Learned estimates of DFT results for materials that may not exist:

Ca4ZrO6 [R-3c]
functional: ML-HSE06
formation enthalpy: -3.10 eV per atom

ZnCdGe2P4 [I-4], Zn vacancy
functional: ML-DD-RSH-CAM
remark: further charges may be stable
(0/-) thermodynamic transition level above the valence band edge: 0.41 eV

tetragonal CaHfMgO₄ [I4/mcm]
functional: ML-r²SCAN+rVV10
estimated bandgap energy: 3.76 eV

Fm-3m TiN(100) on F-43m CdSe(111)A
functional: ML-r²SCAN+rVV10
remark: this method failed a lab check
W_sep: 0.72 J m-2

bilayer CdPSe3
functional: ML-r²SCAN+rVV10
remark: this method failed a lab check
work of separation W_sep: 0.249 J m-2

Ag2BiBS4 [Pmn21]
functional: ML-r²SCAN
conduction-band effective mass: 0.52 m_e

amorphous Ba89Co11 oxide
functional: ML-r²SCAN+rVV10
remark: a learned potential made the glass
tensile modulus: 37.7 GPa

(100)-oriented monoclinic copper disulfide surface [C2/m]
functional: ML-r²SCAN+rVV10
work function φ: 5.35 eV